Estimates for ideal, clean interfaces

* P63/mmc Ti3Al(10-10) on Fm-3m Co(111): ML-predicted r²SCAN+rVV10 work of separation 4.51 J/m²
* TiN(100) on top of MnPt(110): ML-predicted r²SCAN+rVV10 work of separation 1.94 J/m²
* P63/mmc Hf(10-11) on Fm-3m Al(110): ML-predicted r²SCAN+rVV10 work of separation 3.37 J/m²
* Cu(111) on top of Pd7Se4(010): ML-predicted r²SCAN+rVV10 work of separation 2.55 J/m²
* SnF4(001) on top of SrO(100): ML-predicted r²SCAN+rVV10 work of separation 0.43 J/m²
* Ir3Si(001) on top of HfO2(010) [Pbca]: ML-predicted r²SCAN+rVV10 (remark: this method failed a lab check: work of separation) work of separation 2.6 J/m²
* RuAl(110) on Zr-ended ZrB2(0001) (aluminium diboride structure): ML-predicted r²SCAN+rVV10 (remark: this method has passed no lab check, and failed one on pairs that react) work of separation 4.71 J/m²
* GaAs(111)B on top of hexagonal CdS(0001)B: ML-predicted r²SCAN+rVV10 work of separation 0.94 J/m²
* Ta(100) on top of TiN(100): ML-predicted r²SCAN+rVV10 work of separation 2.9 J/m²
* NdGa2(10-11) on top of Sr(0001): ML-predicted r²SCAN+rVV10 work of separation 1.52 J/m²
* Cs2SnCl6(111) on top of SnS2(0001): ML-predicted r²SCAN+rVV10 work of separation 0.24 J/m²
* P4132 Mo3Al2C(100) on P21/m Nb2Se3(10-1): ML-predicted r²SCAN+rVV10 work of separation 1.66 J/m²
* hexagonal NbN(10-11) on top of RbHoS2(0001): ML-predicted r²SCAN+rVV10 (remark: this method failed a lab check: work of separation) work of separation 0.34 J/m²
* δ-NbN(100) on top of Al(110): ML-predicted r²SCAN+rVV10 work of separation 1.42 J/m²
* Si-terminated RuSi(111) (caesium chloride type) covered by La(111): ML-predicted r²SCAN+rVV10 (remark: this method has passed no lab check, and failed one on pairs that react) work of separation 3.38 J/m²
* hexagonal NbN(10-10) on top of InP(110): ML-predicted r²SCAN+rVV10 (remark: this method failed a lab check: work of separation) work of separation 0.54 J/m²
* AgCuS(001) on top of trigonal La2O3(0001): ML-predicted r²SCAN+rVV10 work of separation 0.86 J/m²
* Mn5Ge3(10-10) on top of TiPtGe(110): ML-predicted r²SCAN+rVV10 (remark: this method failed a lab check: work of separation) work of separation 2.93 J/m²
* Pm-3m LaZn(110) on P63mc ZnO(10-10): ML-predicted r²SCAN+rVV10 (remark: this method failed a lab check: work of separation) work of separation 2.56 J/m²
* HgCdTe2(001) [zincblende (100)] on top of BaSe(100): ML-predicted r²SCAN+rVV10 work of separation 0.48 J/m²
* YPt2(110) on top of RbSmO2(10-14): ML-predicted r²SCAN+rVV10 (remark: this method failed a lab check: work of separation) work of separation 1.33 J/m²
* orthorhombic BaTiO3(100) on top of SiGe(110): ML-predicted r²SCAN+rVV10 work of separation 1.27 J/m²
* Ti2AlN(0001) on top of Y3Ge4(001): ML-predicted r²SCAN+rVV10 work of separation 3.43 J/m²
* TaC(110) (rock salt type) covered by V(110): ML-predicted r²SCAN+rVV10 (remark: this method has passed no lab check, and failed one on pairs that react) work of separation 5.59 J/m²